GaSb0.5As0.5/ZnTe0.6875S0.3125 interface grown on InP(001); ML-HSE06 with spin–orbit coupling (remark: this method failed a lab check); barrier height for electrons going from the first layer to the second layer 0.41 eV
amorphous Al35In26Ge25Sn14 oxide; ML-r²SCAN+rVV10 (remark: a learned potential made the glass); formation energy -2.22 eV/atom